Q: What does ML-r2SCAN+rVV10 with HSE06 band edges give for ScB$_2$(10$\bar{1}$1) (P6/mmm) on K$_3$Bi(0001) (P6$_3$/mmc), fit 2 (remark: this method failed a lab check)?
A: The n-type Schottky barrier height is -0.39 eV.

Task: estimate the ML-r2SCAN+rVV10 with HSE06 band edges result for Mo(110) (Im$\bar{3}$m) on InF$_3$(10$\bar{1}$4) (R$\bar{3}$c) (remark: this method failed a lab check).
Answer: n-type Schottky barrier height 0.88 eV